Estimates, from a fitted model

# ML-estimated thermal conductivity [W/(m K)]; ML-estimated Debye temperature [kelvins]
Ga0.4Al0.6CuSe2: 2.77, 271
Ga0.15Sr0.85TiO3: 4.59, 523
Zr4Zn6Cu7Te16: 1.76, 204
Zn0.76Mg0.24Se: 5.00, 268
YCrSe3: 1.58, 274
Cr0.94Ga0.06OCl: 7.6, 339
K2Sc4Ti2HgS12: 1.21, 282
Gd3NbO7: 0.99, 422
Ho(CuP)2: 17.1, 342
BaIn2SiSe6: 0.54, 195
CuBi4Ru [I4/mcm, tetragonal]: 7.1, 148
CsK2P: 0.74, 169
Bi0.2Sb1.8S3 [Pnma, orthorhombic]: 0.91, 211
Cu3NbS3.94Te0.06: 3.72, 288
In5Sb3Te3: 1.60, 171
Sc3Al5O12: 10.8, 824
Ca5Al2Tl6: 20.2, 186
Cu0.04K0.96Br: 2.17, 171
MgSiN2Yb0.018Lu0.002O0.03: 18.5, 865
Os11Rh4: 82, 463
CuAsSCl2: 1.10, 221
Ti6FeSb2: 9.6, 370
Nd3Al5O12: 8.3, 631
LaKGe: 1.25, 201